Machine-learning estimates, not calculations

At the ML-predicted r2SCAN+rVV10 level, orthorhombic PtSi (101) on a rhombohedral KSmS$_{2}$ (0001) substrate (remark: this method failed a lab check: work of separation) shows a work of separation of 0.37 J/m².

According to ML-predicted r2SCAN+rVV10, hexagonal LiPd (10-10) on a hexagonal ScTe (10-10) substrate has a work of separation of 1.35 J/m².

According to ML-predicted r2SCAN+rVV10, hexagonal Cr$_{2}$AlC (0001) on an orthorhombic SnWO$_{4}$ (010) substrate (remark: this method failed a lab check: work of separation) has a work of separation of 1.31 J/m².

According to ML-predicted r2SCAN+rVV10, tetragonal MoSi$_{2}$ (001) on an orthorhombic Bi$_{2}$SiO$_{5}$ (110) substrate (remark: this method failed a lab check: work of separation) has a work of separation of 1.48 J/m².

At the ML-predicted r2SCAN+rVV10 level, cubic YAg (111) on a cubic Ag (111) substrate shows a work of separation of 2.18 J/m².

According to ML-predicted r2SCAN+rVV10, P42/mnm RuO2(110) on P-3m1 Ag2F(10-10) has a work of separation of 1.24 J/m².

At the ML-predicted r2SCAN+rVV10 level, cubic TaC (100) on a cubic RbI (100) substrate (remark: this method failed a lab check: work of separation) shows a work of separation of 0.38 J/m².

According to ML-predicted r2SCAN+rVV10, orthorhombic PtGe$_{2}$ (010) on a cubic Mg$_{2}$Si (110) substrate (remark: this method failed a lab check: work of separation) has a work of separation of 1.71 J/m².

At the ML-predicted r2SCAN+rVV10 level, hexagonal Nb$_{3}$Te$_{4}$ (10-10) on a cubic ScNiSb (110) substrate (remark: this method failed a lab check: work of separation) shows a work of separation of 1.28 J/m².

According to ML-predicted r2SCAN+rVV10, cubic NbRh$_{3}$ (110) on an orthorhombic YCrO$_{3}$ (001) substrate (remark: this method failed a lab check: work of separation) has a work of separation of 2.79 J/m².

At the ML-predicted r2SCAN+rVV10 level, trigonal Ti$_{3}$O (10-10) on an orthorhombic Mo$_{2}$C (010) substrate shows a work of separation of 5.98 J/m².

According to ML-predicted r2SCAN+rVV10, the Y (0001)–β-gallia-type Al$_{2}$O$_{3}$ (100) interface (remark: this method failed a lab check: a work of adhesion's change between two substrates) has a work of separation of 0.91 J/m².